These calculated values have been blurred a little, so none is exact

The nearest-neighbour configuration of one Li atom in place of a host Ga atom and substitutional C on the Ga site in wurtzite GaN was studied in approximate HSE06, where its energy gain upon C_Ga(+1) + Li_Ga(0) → C_Ga–Li_Ga(+1) equals 1.55 eV.